Rough figures, taken from calculations and perturbed at random

{"formula": "wurtzite ZnO", "sg": "P63mc, No. 186", "case": "fluorine interstitial migration, charge state -1", "xc": "approximate DFT-r2SCAN", "E_mig within the (0 0 1) plane [eV]": 0.56}
{"formula": "bulk 2H-WS2", "sg": "P63/mmc, No. 194", "case": "manganese interstitial migration, charge state 0, unpaired electrons: 3", "xc": "approximate DFT-r2SCAN", "remark": "In r2SCAN, at the highest saddle, 1.0 electrons are in levels that lie above the host's conduction edge or under 0.15 eV below it, so they may be the host's, and the defect may not hold this charge there", "E_mig within the (0 0 1) plane [eV]": 0.07}
{"formula": "Ta", "sg": "Im-3m", "case": "He migration by the interstitial mechanism, bcc", "xc": "approximate DFT-r2SCAN", "migration barrier for 3D diffusion [eV]": 0.16}
{"formula": "ZrSiO4", "sg": "I41/amd", "case": "N migration by the vacancy mechanism, zircon-type, on O's site, paired with a vacancy of O, charge -1", "xc": "approximate DFT-r2SCAN", "remark": "At the highest saddle the closed shell isn't the lowest electronic state", "migration barrier for 3D diffusion [eV]": 3.79}
{"formula": "β-Ga2O3", "sg": "C2/m, No. 12", "case": "tungsten interstitial migration, charge state +6", "xc": "approximate DFT-r2SCAN", "remark": "r2SCAN's barrier changed by +0.30 eV from the smaller supercell to the larger, so it may not be converged in the cell's size; The r2SCAN search in 90 sites also met a path whose top is at only about 1.7 eV", "migration barrier along [0 1 0] [eV]": 2.17}
{"formula": "zinc-blende BN", "sg": "F-43m, No. 216", "case": "nickel interstitial migration, charge state +2, unpaired electrons: 2", "xc": "approximate DFT-r2SCAN", "migration barrier for 3D diffusion [eV]": 1.53}
{"formula": "rhombohedral YOF", "sg": "R-3m, No. 166", "case": "tin interstitial migration, charge state +4", "xc": "approximate DFT-r2SCAN", "remark": "The r2SCAN search in the smaller supercell gave a path whose top lies 0.7 eV above this path's highest saddle in that same cell; In r2SCAN a form with the displaced host atom further from the guest, or the host further rearranged, lies up to 0.1 eV below the lowest compact form; In r2SCAN the search met a form with two or more host atoms on other elements' sites, 3.7 eV under the path's top; The r2SCAN search in 96 sites also met a path whose top is at only about 2.3 eV; The lowest form's or the saddle's largest moves, in the smaller cell and then in HSE06, add up to over 0.8 Å, so HSE06's value is less sure", "E_mig within the (0 0 1) plane [eV]": 2.59}
{"formula": "rhombohedral LiTaO3", "sg": "R3c, No. 161", "case": "diffusion of oxygen-site carbon via oxygen vacancies, charge state 0", "xc": "approximate DFT-HSE06", "remark": "The lowest form's or the saddle's largest moves, in the smaller cell and then in HSE06, add up to over 0.8 Å, so HSE06's value is less sure", "E_mig within the (0 0 1) plane [eV]": 2.17}
{"formula": "zinc-blende GaP", "sg": "F-43m, No. 216", "case": "diffusion of gallium-site hafnium via gallium vacancies, charge state -2", "xc": "approximate DFT-r2SCAN", "migration barrier for 3D diffusion [eV]": 2.09}
{"formula": "ordered ferroelectric Hf0.5Zr0.5O2", "sg": "Pc, No. 7", "case": "sodium interstitial migration, charge state +1", "xc": "approximate DFT-HSE06", "migration barrier along [1 0 0] [eV]": 1.44}
{"formula": "zinc-blende CdTe", "sg": "F-43m, No. 216", "case": "diffusion of cadmium-site lithium via cadmium vacancies, charge state -3", "xc": "approximate DFT-r2SCAN", "remark": "The guest and the vacancy have formal charges of one sign, so they may repel, and be kept together only by the definition", "migration barrier for 3D diffusion [eV]": 0.65}
{"formula": "corundum Al2O3", "sg": "R-3c, No. 167", "case": "molybdenum interstitial migration, charge state +2, unpaired electrons: 2", "xc": "approximate DFT-r2SCAN", "remark": "1 of the search's elastic bands or relaxations gave no result, which could hide a lower path", "migration barrier along [0 0 1] [eV]": 3.64}
{"formula": "zinc-blende AlAs", "sg": "F-43m, No. 216", "case": "vanadium interstitial migration, charge state 0, unpaired electrons: 5", "xc": "approximate DFT-r2SCAN", "migration barrier for 3D diffusion [eV]": 1.43}
{"formula": "bixbyite Y2O3", "sg": "Ia-3, No. 206", "case": "copper interstitial migration, charge state +1", "xc": "approximate DFT-r2SCAN", "remark": "The test that the top is a first-order saddle didn't settle", "migration barrier for 3D diffusion [eV]": 1.05}
{"formula": "rock-salt MgO", "sg": "Fm-3m, No. 225", "case": "diffusion of magnesium-site calcium via magnesium vacancies, charge state -2", "xc": "approximate DFT-HSE06", "migration barrier for 3D diffusion [eV]": 2.24}
{"formula": "bulk 2H-MoS2", "sg": "P63/mmc, No. 194", "case": "zirconium interstitial migration, charge state 0", "xc": "approximate DFT-r2SCAN", "remark": "In r2SCAN a form with the displaced host atom further from the guest, or the host further rearranged, lies up to 0.3 eV below the lowest compact form", "E_mig within the (0 0 1) plane [eV]": 1.29}
{"formula": "hexagonal La2O3", "sg": "P-3m1, No. 164", "case": "potassium interstitial migration, charge state +1", "xc": "approximate DFT-r2SCAN", "E_mig within the (0 0 1) plane [eV]": 1}
{"formula": "orthorhombic YF3", "sg": "Pnma, No. 62", "case": "germanium interstitial migration, charge state 0", "xc": "approximate DFT-r2SCAN", "migration barrier along [0 1 0] [eV]": 0.49}
{"formula": "ZnS", "sg": "F-43m", "case": "Ge migration by the interstitial mechanism, zinc-blende, charge 0", "xc": "approximate DFT-HSE06", "migration barrier for 3D diffusion [eV]": 1.04}
{"formula": "orthorhombic Si2N2O", "sg": "Cmc21, No. 36", "case": "aluminum interstitial migration, charge state +3", "xc": "approximate DFT-HSE06", "migration barrier along [0 0 1] [eV]": 0.99}
{"formula": "SiC", "sg": "P63mc", "case": "Sn migration by the vacancy mechanism, 4H, on Si's site, paired with a vacancy of Si, charge -2, unpaired electrons: 2", "xc": "approximate DFT-r2SCAN", "E_mig within the (0 0 1) plane [eV]": 3.55}
{"formula": "rutile TiO2", "sg": "P42/mnm, No. 136", "case": "platinum interstitial migration, charge state +2", "xc": "approximate DFT-r2SCAN", "migration barrier along [0 0 1] [eV]": 0.75}
{"formula": "wurtzite BeO", "sg": "P63mc, No. 186", "case": "diffusion of oxygen-site sulfur via oxygen vacancies, charge state 0", "xc": "approximate DFT-HSE06", "remark": "At the highest saddle the closed shell isn't the lowest electronic state", "E_mig within the (0 0 1) plane [eV]": 5.64}
{"formula": "β-Si3N4", "sg": "P63/m, No. 176", "case": "phosphorus interstitial migration, charge state +1", "xc": "approximate DFT-r2SCAN", "migration barrier along [0 0 1] [eV]": 0.17}
{"formula": "tetragonal SnO", "sg": "P4/nmm, No. 129", "case": "diffusion of oxygen-site sulfur via oxygen vacancies, charge state 0", "xc": "approximate DFT-r2SCAN", "remark": "The lowest form's or the saddle's largest moves, in the smaller cell and then in HSE06, add up to over 0.8 Å, so HSE06's value is less sure", "E_mig within the (0 0 1) plane [eV]": 1.34}